# Predictions of a model fitted to DFT for real and hypothetical materials (not first-principles results)

With ML-DFT (r2SCAN), we obtain for a NbPtSi contact to InAs(001) an interfacial energy γ of 1.19 J m-2.
With ML-DFT (r2SCAN), we obtain for a NbN contact to CdS(101̄0) an interfacial energy γ of 0.09 J m-2.